According to ML-r²SCAN with HSE06 band edges, O on N's site in GaAl3N4 [Pm] (remark: further charges may be stable) has a trap level Et − Ev (+/0) of 4.64 eV. According to ML-r²SCAN with HSE06 band edges, hydrogen in an interstitial position in Ac1 Bi1 O2 Te1 [I4mm] (remark: further charges may be stable) has a trap level Et − Ev (+/0) of 1.27 eV. According to ML-HSE06, lithium in an interstitial position in Ge5 Si1 Sn1 [P-1] (remark: further charges may be stable) has a trap level Et − Ev (+/0) of 0.75 eV. At the ML-r²SCAN with HSE06 band edges level, a vacant oxygen site in Be3 Cd4 O12 S1 Si3 [P-43n] (remark: further charges may be stable) shows a trap level Et − Ev (+/0) of 2.49 eV. At the ML-r²SCAN+rVV10 with HSE06 band edges level, a samarium-on-cesium antisite in Cs1 Se4 Si1 Sm1 [P212121] (remark: further charges may be stable; 4f levels left out) shows a trap level Et − Ev (+/0) of 2.33 eV. According to ML-DD-RSH-CAM, a vacant nitrogen site in ScN (scandium(III) nitride) [F-43m] (remark: further charges may be stable) has a trap level Et − Ev (+/0) of 3.33 eV. According to ML-DD-RSH-CAM, a vacant arsenic site in Sr3As2 (tristrontium diarsenide) [Ia-3] (remark: further charges may be stable) has a trap level Et − Ev (+/0) of 2.08 eV. According to ML-DD-RSH-CAM, the zinc self-interstitial in ZnGa2Se4 (zinc selenogallate) [I-42m] (remark: further charges may be stable) has a trap level Et − Ev (+/0) of 2.28 eV. At the ML-HSE06 level, La on Ca's site in CaZrN2 [P212121] (remark: further charges may be stable) shows a trap level Et − Ev (+/0) of 2.19 eV. At the ML-HSE06 level, a substitutional magnesium impurity at the gallium site in Ga1 In1 P2 [P-4m2] (remark: further charges may be stable) shows a trap level Et − Ev (+/0) of 0.01 eV. According to ML-PBE0, a substitutional molybdenum impurity at the hafnium site in HfO2 (hafnium dioxide) [P21/c] (remark: further charges may be stable) has a trap level Et − Ev (+/0) of 2.74 eV. At the ML-DD-RSH-CAM level, a vacant selenium site in Ag3 Se4 Ta1 [P-43m] (remark: further charges may be stable) shows a trap level Et − Ev (+/0) of 0.46 eV.